Machine-learning estimates, not calculations

The V_Sn–Be_i complex in rutile SnO2 (No. 136) was studied in surrogate HSE06 hybrid DFT (remark: shallow levels aren't counted), where its transition level above valence band (+2/+1) equals 0.61 eV. Within ML-predicted HSE06 hybrid DFT, an interstitial C atom neighboring an interstitial vanadium atom in alpha-quartz SiO2 (remark: shallow levels aren't counted) is found to have a transition level above valence band (+2/+1) of 1.68 eV. Mg on Ge's site next to W on Ge's site in rutile GeO2 (P42/mnm) was studied in surrogate HSE06 hybrid DFT (remark: shallow levels aren't counted), where its transition level above valence band (+1/0) equals 0.44 eV. The In_i–Mn_i complex in zinc-blende InP (No. 216) was studied in ML-HSE06 hybrid DFT (remark: shallow levels aren't counted), where its transition level above valence band (+4/+3) equals 0.13 eV.